# Output of a DFT surrogate for real and hypothetical materials (not simulated directly)

ML-r²SCAN run on orthorhombic CdFr₂S₄Sn in Pmn2₁ finished: minimum lattice contribution to the thermal conductivity = 0.30 W/m·K
ML-r²SCAN run on tetragonal As₃Bi₃Cd₂O₁₈Zn₄ in I4₁/a finished: minimum lattice contribution to the thermal conductivity = 1.0 W/m·K
ML-r²SCAN run on triclinic Na₂O₂Pb in P1̄ finished: minimum lattice contribution to the thermal conductivity = 0.58 W/m·K
ML-r²SCAN run on rhombohedral B₂₄MnTi₇V₇ in R3̄ (remark: probably metallic, and in good metals electrons carry most of the heat) finished: minimum lattice contribution to the thermal conductivity = 3.1 W/m·K
ML-r²SCAN run on monoclinic CoHf₄NiP₂ in Pm (remark: probably metallic, and in good metals electrons carry most of the heat) finished: minimum lattice contribution to the thermal conductivity = 1.0 W/m·K
ML-r²SCAN run on tetragonal GePt₂Ti in I4/mmm (remark: probably metallic, and in good metals electrons carry most of the heat) finished: minimum lattice contribution to the thermal conductivity = 0.76 W/m·K
ML-r2SCAN+rVV10 run on trigonal BaP₂Se₈Sn in P3̄ finished: minimum lattice contribution to the thermal conductivity = 0.48 W/m·K
ML-r²SCAN run on Ca3CuAu2In3 in P-62m (remark: probably metallic, and in good metals electrons carry most of the heat) finished: minimum lattice contribution to the thermal conductivity = 0.50 W/m·K
ML-r²SCAN run on hexagonal GeSrZn in P6₃/mmc (remark: probably metallic, and in good metals electrons carry most of the heat) finished: minimum lattice contribution to the thermal conductivity = 0.67 W/m·K
ML-r²SCAN run on tetragonal ClFe in P4/mmm finished: minimum lattice contribution to the thermal conductivity = 0.62 W/m·K
ML-r²SCAN run on orthorhombic Ga₄Rh₃Zn₂ in Imma (remark: probably metallic, and in good metals electrons carry most of the heat) finished: minimum lattice contribution to the thermal conductivity = 0.9 W/m·K
ML-r²SCAN run on tetragonal Ta₁₄VW in P4/mmm (remark: probably metallic, and in good metals electrons carry most of the heat) finished: minimum lattice contribution to the thermal conductivity = 0.68 W/m·K